These calculated values have been blurred a little, so none is exact

monoclinic HfO2 (space group P21/c), zirconium atom occupying a hafnium site paired with a copper atom at an interstitial site
functional: approximate HSE06
thermodynamic charge transition level (+2/+1) from the valence band: 2.2 eV

ZrSiO4 (space group I41/amd), Y on Zr's site next to a vacancy of O
functional: approximate HSE06
position of the +1/-1 level above the VBM: 4.35 eV

monoclinic ZrO2, H(i), q = +1
functional: approximate HSE06
activation energy for migration (within the (1 0 0) plane): 0.22 eV

Si-I, complex of gallium on the silicon site and a Na_i interstitial
functional: approximate HSE06
complex binding energy with E_F at the conduction band's bottom: 0.17 eV

zinc-blende ZnTe, Zr_int in the +2 charge state, unpaired electrons: 2
functional: approximate r2SCAN
remark: The search reached its limit of time before it had tried every likely hop, so a lower path is likelier than usual; If the spin changes on the way, to 0 unpaired electrons, the barrier in r2SCAN could be as low as 1.25 eV
long-range migration barrier (in all three dimensions): 1.94 eV

rhombohedral LaAlO3, nearest-neighbour configuration of Ca on the La sublattice and the Hf_Al substitutional defect
functional: approximate HSE06
defect-pair binding energy for Ca_La(-1) + Hf_Al(+1) → Ca_La–Hf_Al(0): 0.42 eV

Y2O3 (space group Ia-3), migration of interstitial gallium, bixbyite, charge +1
functional: approximate r2SCAN
migration enthalpy (in all three dimensions): 1.05 eV

alpha-Al2O3 (space group R-3c), vacancy on the Al site
functional: approximate HSE06
remark: v_Al can rearrange into a lower defect
energy of the -1/-2 transition above the valence band top: 2.08 eV

β-Ga2O3, Ca on the Ga sublattice as a nearest neighbour of one Mg atom in place of a host Ga atom
functional: approximate HSE06
remark: the host may rearrange around Ca_Ga–Mg_Ga(+1)
charge-conserving binding energy for Ca_Ga(+1) + Mg_Ga(0) → Ca_Ga–Mg_Ga(+1): 0.3 eV

zinc-blende SiGe, nearest-neighbor pair of P on the Si site and a P_Si substitution, an ordered alloy
functional: approximate HSE06
remark: P_Si–P_Si can rearrange into a lower defect; P_Si(+1) can rearrange into a lower defect
fixed-charge binding energy for P_Si(+1) + P_Si(+1) + e⁻ → P_Si–P_Si(+1): -0.18 eV

wurtzite GaN (space group P63mc), Sn_Ga substitutional defect and Be occupying one Ga site side by side
functional: approximate HSE06
binding energy in the neutral charge state: 3.36 eV

C (space group Fd-3m), empty C lattice site adjacent to a single C vacancy
functional: approximate HSE06
defect-pair binding energy for v_C(0) + v_C(0) → v_C–v_C(0): 3.84 eV